* S in Co at 400 K: ML-r2SCAN ΔG_seg at grain boundaries -1.11 eV
* IrSi/H-terminated diamond(110) interface: ML-r2SCAN with HSE06 band edges (remark: this method failed a lab check) Schottky barrier height for electrons 4.91 eV
* junction between ZnₓMg₁₋ₓSe (x = 0.8125) and GaAs₁₋ₓPₓ (x = 0.3125), coherently strained to (001)-oriented InP: ML-HSE06 with spin–orbit coupling (remark: this method failed a lab check) valence band step from GaAs₀.₆₈₇₅P₀.₃₁₂₅ to Zn₀.₈₁₂₅Mg₀.₁₈₇₅Se -1.02 eV
* amorphous Si–Ta–Al–O (22.79 at.% Si, 8.35 at.% Ta, 0.96 at.% Al and 67.9 at.% O): ML-r2SCAN (remark: a learned potential made the glass) ΔE_form -2.93 eV per atom